# A fitted model's guesses for possibly hypothetical materials

Crystal & Symmetry & Functional & Result \\
\hline
orthorhombic Ba4Mn6Pd15Ru15 & #65 & ML-r2SCAN & ΔHf (incl. SOC) -0.2 eV/atom \\
monoclinic Ca3CuPtO6 & #15 & ML-r²SCAN and HSE06 & IR intensity summed over all modes 6304 km/mol \\